Estimates, from a fitted model

Columns: ML-estimated band gap [eV]; ML-estimated melting temperature [K]; ML-estimated dielectric constant; ML-estimated maximum zone-centre phonon frequency [cm⁻¹]; ML-estimated average volume per atom [Å³]
Tl4SiS4: 2.14 745 25 520 26.9
LiGa0.8In0.2Te2: 1.91 941 9 350 29.7
Sc2BaS4: 2.37 1828 16 370 22.8
BaP1.8Sb0.2: 0.99 1387 17 430 27.6
Ba0.99Ni0.01Zn2As2: 0.29 1507 25 210 23.1
RbAlSe2: 3.53 1130 7.4 410 30.7
KMg0.97Ca0.03H3: 4.58 913 9 1200 13.10
Sc2ZnTe4: 0.59 1443 16 250 29.0
Tb6Hf2MgSe15S: 1.28 1643 22 290 23.1
Sr0.5Ca0.5Se: 3.85 2152 10 200 28.0
CsSrN (#62): 1.23 943 16 420 28.7
CdMnS2: 2.80 1547 9 310 23.1
Ga1.7Al0.3HgSe4: 2.04 1176 12 350 25.2
Zr0.58Ti0.42S3: 1.44 1414 12 560 19.47
Cd3AgAsO6: 2.49 1304 10 790 14.10
LiCd2InSe4: 2.20 1244 9 320 26.9
BAlSe3: 2.73 999 8 840 22.3
Si(SeO3)2: 5.75 866 6.9 950 12.93
CsCdGaTe3: 1.87 996 9 220 37.2
ZnPSSe2: 2.63 970 14 540 22.4
RbGdTe2: 2.32 1543 12 150 37.5
Cd0.8Hg0.2Br2: 3.74 712 10 200 29.9
Cs3Ga3Ge7S20: 3.25 1076 9 470 25.7
K2SiNi2TeO7: 3.33 1358 7.9 910 14.44
Zn2.13Cd0.87P2: 1.09 1185 23 320 18.98
Ca3AlClO4: 6.24 2063 11 810 14.68
K9SbS6: 2.40 1020 7.9 300 30.9
Hg0.9Zn0.1Cr2S4: 1.39 1490 13 400 18.97
GaN0.88As0.12: 2.34 1968 11 670 12.50
La4AgSbS9 (#92): 2.13 1485 18 380 24.0
LaAlCd2Se5: 2.26 1331 15 360 26.1
CrCuTe1.2PbS1.8 (#31): 0.58 1088 24 350 22.0